Learned estimates of DFT results for materials that may not exist (not simulated directly):

| crystal | functional | estimated band gap E<sub>g</sub> of In<sub>0.6875</sub>Al<sub>0.3125</sub>As [eV] |
|---|---|---|
| junction between AlAs<sub>1−x</sub>Sb<sub>x</sub> (x = 0.9375) and In<sub>x</sub>Al<sub>1−x</sub>As (x = 0.6875), strained to GaSb (001) | ML-HSE06 with spin–orbit coupling | 0.68 |